Estimates, from a fitted model

For each compound: ML-estimated formation enthalpy [eV per atom]; ML-estimated melting point [K]; ML-estimated mean atomic volume [Å³]
copper(II) selenate | -0.8, 854, 12.29
RbBrCl₂ | -1.2, 425, 32.2
AlFePd₂ | -0.55, 1551, 14.14
Pr₆Ge₈O₂₅ | -2.8, 1655, 13.83
BeH₂Cl₄ | -1.2, 282, 20.4
ZrPd₂ | -0.77, 1815, 16.81
Zn(HS)₂ | -0.52, 734, 17.25
cerium(IV) germanate | -2.8, 1779, 12.67
Cs₂PbBr₆ | -1.4, 768, 36.3
LiHCl₂ | -1.4, 369, 17.96
Mn₂Si | -0.33, 1528, 11.91
CaP₂ | -0.9, 1358, 20.9
Te₃Se₂Cl₁₄ | -0.59, 415, 29.3
LaPt₁₃ | -0.19, 2022, 16.67
SrS₂O₅ | -2.0, 800, 15.26
Cd₂C₆ | 0.55, 1144, 13.97
CsPb | -0.34, 756, 47.0
NF5 | -0.68, 108, 13.42
Ce₃In₀.₆Sc₀.₄O₀.₈₇ | -1.3, 1524, 25.8
As₂Te₂O₉ | -1.3, 960, 13.94
Ti₂FeZr | -0.16, 1422, 16.97
BiSeN₄ | 0.47, 646, 17.17
Rh₂Ge₂O₇ | -1.4, 1560, 10.17
Fe₀.₉₂Co₀.₀₈S₁.₃₃ | -0.56, 1248, 16.06
HoNiN3 | -0.58, 1503, 11.03
Si₂P₂O | -1.0, 1530, 18.23
Y₅Ni₂ | -0.28, 1114, 25.8
Cs₃NaO₂ (P2₁/c, No. 14) | -1.3, 780, 27.4
YH₂O₂Cl | -2.3, 991, 11.84
Eu3Au2 | -0.72, 1150, 30.8
VAsIrO₇ | -1.5, 1131, 12.57
AsBa2F13H4 | -2.7, 550, 12.63